A fitted model's guesses for possibly hypothetical materials (not calculations)

With ML-r2SCAN+rVV10, we obtain for a-Ti–Zr–Al–O (16 at.% Ti, 9.8 at.% Zr, 9.1 at.% Al and 65.2 at.% O) (remark: a learned potential made the glass) a Young's modulus of elasticity of 136 GPa.
Calculations on copper zirconium telluride (Cu$_{2}$ZrTe$_{3}$) [#11] with ML-r2SCAN+rVV10 yield a ħω_p of 0.6 eV.
Calculations on VSe$_{2}$/1L-ZrNCl with ML-r2SCAN+rVV10 yield an unrelaxed work of separation W$_{sep}$ of 0.2 J m-2.
Calculations on a (001)-oriented surface of Sc$_{6}$Ru$_{5}$Pd intermetallic [#71] with ML-r2SCAN yield a WF of 3.8 eV.